# Learned estimates of DFT results for known or invented materials

1. 1L-ZrNCl supported on Nb2CS2: ML-r2SCAN+rVV10 with HSE06 band edges (remark: this method failed a lab check) n-type SBH 1.11 eV
2. 1L-Sb2Te3 supported on NbSe2: ML-r2SCAN+rVV10 with HSE06 band edges (remark: this method failed a lab check) n-type SBH 0.55 eV
3. 1L-ZrSe3 supported on Cu(111): ML-r2SCAN+rVV10 with HSE06 band edges (remark: this method failed a lab check) n-type SBH 0.25 eV
4. 1L-MoTe2 supported on MoSi2(110): ML-r2SCAN+rVV10 with HSE06 band edges (remark: this method failed a lab check) n-type SBH 0.51 eV
5. 1L-GaSe supported on TaS2: ML-r2SCAN+rVV10 with HSE06 band edges (remark: this method failed a lab check) n-type SBH 2.45 eV
6. 1L-GaSe supported on Ta2Se: ML-r2SCAN+rVV10 with HSE06 band edges (remark: this method failed a lab check) n-type SBH 0.50 eV
7. 1L-GeSe supported on Bi(0001): ML-r2SCAN+rVV10 with HSE06 band edges (remark: this method failed a lab check) n-type SBH 0.96 eV
8. monolayer BiOBr on VTe2: ML-r2SCAN+rVV10 with HSE06 band edges (remark: this method failed a lab check) n-type SBH -0.01 eV
9. 1L-Bi2Se3 supported on TaS2: ML-r2SCAN+rVV10 with HSE06 band edges (remark: this method failed a lab check) n-type SBH 0.47 eV
10. 1L-GaTe supported on MoSi2(110): ML-r2SCAN+rVV10 with HSE06 band edges (remark: this method failed a lab check) n-type SBH 0.49 eV
11. 1L-SnSe supported on HfSiS: ML-r2SCAN+rVV10 with HSE06 band edges (remark: this method failed a lab check) n-type SBH 1.30 eV
12. 1L-Bi2Te3 supported on Os(0001): ML-r2SCAN+rVV10 with HSE06 band edges (remark: this method failed a lab check) n-type SBH -0.68 eV
13. 1L-SnS2 supported on VS2: ML-r2SCAN+rVV10 with HSE06 band edges (remark: this method failed a lab check) n-type SBH 0.61 eV
14. 1L-InSe supported on Ag(100): ML-r2SCAN+rVV10 with HSE06 band edges (remark: this method failed a lab check) n-type SBH 0.12 eV
15. 1L-MoSSe (Se side down) supported on Al(111): ML-r2SCAN+rVV10 with HSE06 band edges (remark: this method failed a lab check) n-type SBH 0.68 eV
16. 1L-α-In2Se3 (tetrahedral In down) supported on Zn(0001): ML-r2SCAN+rVV10 with HSE06 band edges (remark: this method failed a lab check) n-type SBH 0.24 eV
17. 1L-WS2 supported on WSi2(110): ML-r2SCAN+rVV10 with HSE06 band edges (remark: this method failed a lab check) n-type SBH 0.52 eV
18. monolayer ZrS3 on Rh(111): ML-r2SCAN+rVV10 with HSE06 band edges (remark: this method failed a lab check) n-type SBH 0.34 eV
19. 1L-BiOBr supported on PtTe: ML-r2SCAN+rVV10 with HSE06 band edges (remark: this method failed a lab check) n-type SBH -0.04 eV
20. monolayer MoS2 on Mg(0001): ML-r2SCAN+rVV10 with HSE06 band edges (remark: this method failed a lab check) n-type SBH 0.39 eV
21. monolayer α-In2Se3 (octahedral In down) on Cu(110): ML-r2SCAN+rVV10 with HSE06 band edges (remark: this method failed a lab check) n-type SBH -0.49 eV
22. 1L-BiOCl supported on Sn(100): ML-r2SCAN+rVV10 with HSE06 band edges (remark: this method failed a lab check) n-type SBH -0.23 eV
23. 1L-arsenene supported on Cu(100): ML-r2SCAN+rVV10 with HSE06 band edges (remark: this method failed a lab check) n-type SBH 0.70 eV
24. monolayer α-In2Se3 (octahedral In down) on HfN(100): ML-r2SCAN+rVV10 with HSE06 band edges (remark: this method failed a lab check) n-type SBH -0.43 eV